# Output of a DFT surrogate for known or invented materials

Calculations on the HfTe2/ML SnO junction with ML-r2SCAN+rVV10 with HSE06 band edges (remark: this method failed a lab check) yield an electron barrier of 2.6 eV.
Calculations on the TiS2/ML MoSi2N4 junction with ML-r2SCAN+rVV10 with HSE06 band edges (remark: this method failed a lab check) yield an electron barrier of 1.9 eV.
With ML-r2SCAN+rVV10 with HSE06 band edges, we obtain for monolayer SnSe on NbN(100) (remark: this method failed a lab check) an electron barrier of 0.3 eV.
With ML-r2SCAN+rVV10 with HSE06 band edges, we obtain for the Nb2CS2/ML WSe2 junction (remark: this method failed a lab check) an electron barrier of 1.9 eV.
Calculations on the TiC (100)/ML ZrS2 junction with ML-r2SCAN+rVV10 with HSE06 band edges (remark: this method failed a lab check) yield an electron barrier of 0.3 eV.
With ML-r2SCAN+rVV10 with HSE06 band edges, we obtain for the WSi2 (110)/ML ZrS3 junction (remark: this method failed a lab check) an electron barrier of 0.1 eV.
With ML-r2SCAN+rVV10 with HSE06 band edges, we obtain for the NbS2/ML MoS2 junction (remark: this method failed a lab check) an electron barrier of 1.7 eV.
With ML-r2SCAN+rVV10 with HSE06 band edges, we obtain for the Cd (10-10)/ML HfSe2 junction (remark: this method failed a lab check) an electron barrier of 0.2 eV.
Calculations on the Co (10-10)/ML BiOCl junction with ML-r2SCAN+rVV10 with HSE06 band edges (remark: this method failed a lab check) yield an electron barrier of -0.4 eV.
Calculations on the NiTe2/ML BiOBr junction with ML-r2SCAN+rVV10 with HSE06 band edges (remark: this method failed a lab check) yield an electron barrier of -0.2 eV.
With ML-r2SCAN+rVV10 with HSE06 band edges, we obtain for the Ti2CCl2/ML InSe junction (remark: this method failed a lab check) an electron barrier of 0.7 eV.
With ML-r2SCAN+rVV10 with HSE06 band edges, we obtain for the NiSi2 (110)/ML h-BN junction (remark: this method failed a lab check) an electron barrier of 3.4 eV.